crystal  symmetry  system  theory  remark  result
Ta3AsPd3  P6_3/m  -  ML-r2SCAN meta-GGA  -  bulk modulus 198 GPa
InGaSb4  F222  -  ML-r2SCAN+rVV10  -  energy of formation -0.04 eV/atom
ordered In0.5Ga0.5S(021) surface  C2/c  -  ML-r2SCAN+rVV10  -  surface energy 0.31 J/m2
RbNd3MnTi3O12  P2_1  -  ML-r2SCAN+U  -  shear modulus 72 GPa
BaLa2RuO7  P2_1/c  -  ML-PBEsol+U  -  electronic permittivity 7.41
non-crystalline Fe-B-Ta (6 at.% B and 5 at.% Ta, balance Fe)  -  -  ML-r2SCAN meta-GGA  a learned potential made the glass  formation energy 0.12 eV/atom
Ca15FeS48  Cm  -  ML-r2SCAN+rVV10  -  energy of formation -1.08 eV/atom
Ca-terminated CaZrO3(010)–Sr(111) interface  -  -  ML-r2SCAN+rVV10 with HSE06 band edges  -  electron barrier 0.87 eV
SiO2/HfO2 (amorphous, oxide dipole layer with Mg/Th = 50/50)  -  -  ML-r2SCAN meta-GGA  a learned potential made the glass; this method failed a lab check; the HfO2 is largely crystalline  threshold shift -0.342 V
magnesium orthotellurate (Mg3TeO6)  P2_1/c  evaluated at temperature T = 300 K  ML-r2SCAN meta-GGA  -  isotopically pure lattice thermal conductivity 4.8 W/(m K)
YRuGa3(100) surface  Pm-3m  -  an ML model of the study of adsorption in HSE06 (starting from r2SCAN's structures)  -  adsorption energy of H by HSE06 -0.63 eV
Li3Rh2NpSe6  C2/m  interstitial Np diffusion, ion charge: 2, path: the easiest  ML-HSE06 on a learned potential's paths  -  migration barrier 1.34 eV
TaCrSi2  Pbam  pair of Cr_Si and Si_Cr antisite defects, charge: 0  ML-r2SCAN meta-GGA  -  energy to exchange two nearby atoms 2.01 eV
RbTbSe2(10-11) deposited on VS4(11-1)  -  -  ML-r2SCAN+rVV10 with HSE06 band edges  4f levels left out  valence offset (film less substrate) 0.16 eV
Ti3Hg3Pd(111) surface  Fd-3m  -  ML-RPBE  -  adsorption energy of H by RPBE -0.57 eV
SiBON glass (33.5 at.% Si, 7.9 at.% B, 18.2 at.% O and 40.4 at.% N)  -  -  ML-r2SCAN+rVV10  a learned potential made the glass  Young's modulus 189 GPa
Sc6ZnSb2S12O  C2  -  ML-r2SCAN meta-GGA  without LO-TO splitting  top optical phonon 428 cm-1
GaAs0.4375Sb0.5625–In0.5Al0.5As heterointerface, pseudomorphic on InP(001)  -  -  ML-HSE06 with spin–orbit coupling  this method failed a lab check  electron barrier from the first layer into the second 0.00 eV
BaYO(BO3)  Pnma  -  ML-HSE06 hybrid DFT  -  predicted band gap 5.71 eV
Nb2GaSnRu2(20-21) surface  P-3m1  -  ML-DFT-LDA  -  work function 4.47 eV
ML phosphorene/Co(0001)  -  -  ML-r2SCAN+rVV10 with HSE06 band edges  this method failed a lab check  electron barrier 0.57 eV
ordered GaAs0.25P0.75  P-43m  point defect Mo_{As}, at the chemical potential limit most favorable to the defect  ML-r2SCAN with HSE06 band edges  further charges may be stable  formation energy with Fermi level in mid gap 2.55 eV
Ge2WF8  P-1  -  ML-r2SCAN+U and HSE06  -  static permittivity 11.7
orthorhombic scandium tungstate  -  point defect Mg_{Sc}, at the chemical potential limit most favorable to the defect  ML-r2SCAN with HSE06 band edges  further charges may be stable  formation energy with Fermi level in mid gap 0.60 eV